Read every value below as a machine-learned estimate of what the stated method would give, not as a calculation or measurement. Some random noise has been added.

The interface segregation energy obtained with ML-estimated DFT-r2SCAN for interstitial H where Tm meets SiGe(110) (remark: an idealized interface) is -1.9 eV.
Turning to the Te-on-Si substitution at the interface that Si(110) forms with ScGa$_3$ (relaxed from COD 1523115) (remark: an idealized interface), the ML-estimated DFT-r2SCAN segregation energy (dopant energy at the best interface site minus that inside the semiconductor) amounts to -3.0 eV.
The bulk-to-interface transfer energy (dopant energy at the best interface site minus that in the semiconductor) that ML-estimated DFT-r2SCAN assigns to the Y$_2$Au/SiGe(100) interface with the Hf interstitial (remark: an idealized interface) is -2.5 eV.
In ML-estimated DFT-r2SCAN, the interfacial segregation energy (energy at the preferred interface site, taking the semiconductor interior as zero) associated with In at a site normally held by Si sitting between the HfRu film and the Si(100) surface (remark: an idealized interface) is -1.78 eV.
The ML-estimated DFT-r2SCAN data give the solute segregation energy (energy with the dopant at its preferred interface site less that with it in the semiconductor) for an interstitial Sc atom at the buried interface of Ti$_2$In$_5$-covered Si(111) (remark: an idealized interface) as about -2.2 eV.
In the case of substitutional P on the Ge site at the Zr$_{0.8}$Sc$_{0.2}$O$_{1.9}$/Ge(100) interface (remark: an idealized interface; a learned potential made the glass), the interfacial segregation energy from ML-estimated DFT-r2SCAN is about -1.2 eV.
Property: segregation energy (negative when the best interface site is more stable than a site inside the semiconductor); system: an extra Sc atom between lattice sites at the buried interface of Ti$_5$Si$_3$-covered Ge(100) (remark: an idealized interface); ML-estimated DFT-r2SCAN value: about -2.18 eV.
For the interfacial dopant segregation energy for the Rh (fcc)/Si(100) interface with one Sb atom in place of a host Si atom (remark: an idealized interface), the ML-estimated DFT-r2SCAN value is -0.9 eV.
With exchange and correlation described by ML-estimated DFT-r2SCAN, the best-site segregation energy (interface minus semiconductor interior) for one Te atom in place of a host Si atom at the SiGe(100) face beneath a layer of VGe$_2$ (remark: an idealized interface) is -2.0 eV.
Here the segregation energy (best interface site versus semiconductor bulk, negative values favour pile-up) for Al substituting for Si sitting between the Y film and the Si(111) surface (remark: an idealized interface) is given by ML-estimated DFT-r2SCAN as about -1.4 eV.
Turning to a single Ta interstitial at an interface site in the WGe$_2$/Si(111) stack (remark: an idealized interface), the ML-estimated DFT-r2SCAN best-site segregation energy amounts to -2.35 eV.
